| Compound | Symmetry | System | Functional | Remark | Result |
|---|---|---|---|---|---|
| a-Mo66Ti6B18P10 | - | - | ML-r2SCAN | a learned potential made the glass; the modulus is about 15% above a fully relaxed glass's | elastic modulus 210 GPa |
| FeB4/α-Ga2O3(0001) interface | - | - | ML-r2SCAN with HSE06 band edges | this method failed a lab check | electron Schottky barrier 0.42 eV |
| ZnSe/InAs0.75P0.25 on GaAs(001) | - | - | ML-HSE06 + SOC | this method failed a lab check | conduction band offset (InAs0.75P0.25 relative to ZnSe) -0.65 eV |
| ordered Mg0.4Cd0.6Se | I-4m2, no. 119 | - | ML-r2SCAN and r2SCAN+rVV10 | - | optical dielectric constant 5.40 |
| Ta4Co5As5 | I-4, no. 82 | Si_As defect | ML-HSE06 | further charges may be stable | E(0/1-) - E_VBM 1.01 eV |
| YRh/InGaP2(001) interface | - | - | ML-r2SCAN with HSE06 band edges | this method failed a lab check | electron Schottky barrier 0.54 eV |
| Ca2ZnN2 | I4/mmm, no. 139 | H_i defect | ML-r2SCAN with HSE06 band edges | further charges may be stable | E(1+/0) - E_VBM 1.32 eV |
| Os(0001) contact to single-layer PdSe2 | - | - | ML-r2SCAN+rVV10 | - | ideal work of separation (unrelaxed) 3.63 J m-2 |